Surrogate-model predictions

rhombohedral B13C2 (0001)/hexagonal V2AlC (0001) junction by estimated r²SCAN+rVV10 → work per unit area to separate the interface into two free surfaces 5.5 J m⁻²
tetragonal Hf3Si2 (100)/trigonal MgI2 (0001) junction by estimated r²SCAN+rVV10 (remark: this method failed a lab check: work of separation) → work per unit area to separate the interface into two free surfaces 0.4 J m⁻²
fcc Cu (110)/rhombohedral InF3 (01-12) junction by estimated r²SCAN+rVV10 (remark: this method failed a lab check: work of separation) → work per unit area to separate the interface into two free surfaces 1 J m⁻²
fcc Cu (110)/tetragonal Ba2OTe (001) junction by estimated r²SCAN+rVV10 (remark: this method failed a lab check: work of separation) → work per unit area to separate the interface into two free surfaces 0.8 J m⁻²
Ta (110)/PtCoO2 (01−12) (delafossite structure) interface by estimated r²SCAN+rVV10 (remark: this method has passed no lab check, and failed one on pairs that react) → reversible work per unit area to separate the interface into two free surfaces 4.2 J m⁻²
Ca(111) on TiC(110) (rock salt structure) by estimated r²SCAN+rVV10 (remark: this method has passed no lab check, and failed one on pairs that react) → reversible work per unit area to separate the interface into two free surfaces 3 J m⁻²
P4/mmm TiAl(101) on P63/mcm Hf5Al3N(10-10) by estimated r²SCAN+rVV10 → work per unit area to separate the interface into two free surfaces 3.1 J m⁻²
Fm-3m Al(100) on Pnma Ru2Si(001) by estimated r²SCAN+rVV10 → work per unit area to separate the interface into two free surfaces 3.6 J m⁻²
cubic LaRu2 (110)/hexagonal WC (10-10) junction by estimated r²SCAN+rVV10 → work per unit area to separate the interface into two free surfaces 4.4 J m⁻²
cubic TmAu (111)/trigonal TiSe2 (0001) junction by estimated r²SCAN+rVV10 → work per unit area to separate the interface into two free surfaces 1.9 J m⁻²
cubic Si (111)/monoclinic Gd3BiO3 (001) junction by estimated r²SCAN+rVV10 → work per unit area to separate the interface into two free surfaces 1.7 J m⁻²
cubic YPt3 (111)/rhombohedral Ba3As2O8 (0001) junction by estimated r²SCAN+rVV10 (remark: this method failed a lab check: work of separation) → work per unit area to separate the interface into two free surfaces 1.1 J m⁻²